| crystal | space group | system | functional | remark | result |
|---|---|---|---|---|---|
| slawsonite (SrAl2Si2O8) | - | - | ML-r2SCANh | without LO-TO splitting | top zone-centre optical mode 1132 cm^-1 |
| trigonal Br1 H1 O1 Po1 | #156 | - | ML-r2SCAN+rVV10 | - | estimated energy band gap 2.43 eV |
| Hf4Zr7Sn2N8 | Cmcm | - | ML-r2SCAN meta-GGA | - | electrical resistivity at 300 K 50 micro-ohm cm |
| monoclinic CaIn4O7 (calcium indium oxide) | #15 | - | ML-r2SCAN meta-GGA | - | κL (avg., isotopically pure, 300 K, r2SCAN-BTE) 4.7 W/mK |
| monoclinic KTl2TiCl6 (potassium thallium titanium chloride) | #5 | - | ML-r2SCAN+U+rVV10 | - | effective mass (holes) 8.0 m₀ |
| inverse spinel NiGa2O4 | #91 | gallium vacancy, in the growth that favours it most | ML-r2SCAN with HSE06 band edges | further charges may be stable | E_form (EF at midgap) 4.13 eV |
| a-SiBC:H (8 at.% Si, 8 at.% B, 81 at.% C and 3 at.% H, ρ = 2.509 g/cm³) | - | - | ML-r2SCAN+rVV10 | a learned potential made the glass | per-atom formation energy 0.52 eV atom⁻¹ |
| orthorhombic Mg3PdC (magnesium palladium carbide) | #51 | - | ML-r2SCAN meta-GGA | - | elastic shear modulus 38.6 GPa |